{"formula": "Pnma YScO3(001) on R3m BaTiO3(11-20)", "xc": "ML-r²SCAN+rVV10 with HSE06 band edges", "VBO (YScO3 relative to BaTiO3) [eV]": 0.44}